# Properties predicted by machine learning for materials that may not exist (not calculations)

C2/c ZnSiO3(110) on Fd-3m Si(100), fit 3 by ML-r2SCAN+rVV10 with HSE06 band edges => VBO (ZnSiO₃ relative to Si) -3.58 eV
amorphous P₂O₅-HfO₂-MgO (35.1 mol% P₂O₅ and 24.3 mol% MgO, balance HfO₂) by ML-r2SCAN+rVV10 (remark: a learned potential made the glass) => mass density ρm 4.45 g/cm3
Mg₂Zn₂CdAg₂GeS₈(101̄1) (P3, no. 143) by ML-DFT (r2SCAN) => ionization energy 5.88 eV
TmZr2Rh9 (P4/mmm), (113) surface by ML-RPBE => energy of adsorption of CO (GGA-RPBE) -2.17 eV
GaW gate on HfO₂ by ML-DFT (r2SCAN) (remark: a learned potential made the glass; this method failed a lab check) => effective metal work function 3.94 eV
Sr₃Ga₂O₆ (R3̄c, no. 167) by ML-r2SCAN+U => estimated band gap 3.57 eV
BaSr₂In₂As₄ (C2/m, no. 12) by ML-r2SCAN+rVV10 => me* 0.265 mₑ
1L-SnS in contact with Cu (100) by ML-r2SCAN+rVV10 => unrelaxed separation energy per unit area 1.10 J m⁻²
Y₂SiO₅ (1̄11)/Al (111) interface by ML-r2SCAN+rVV10 with HSE06 band edges => n-type barrier height 2.18 eV
Nb₂V₉Te₁₆(100) (P1̄, no. 2) by ML-RPBE => energy of hydrogen adsorption with the revised Perdew–Burke–Ernzerhof (RPBE) functional 0.20 eV
amorphous Se₈₂Sn₇Ge₆Sb₅ by ML-r2SCAN+rVV10 (remark: a learned potential made the glass) => formation energy E_f -0.07 eV atom⁻¹
K(110) on SiC(11−20) (4H structure) by ML-r2SCAN+rVV10 (remark: this method failed a lab check) => interface separation energy 0.98 J m⁻²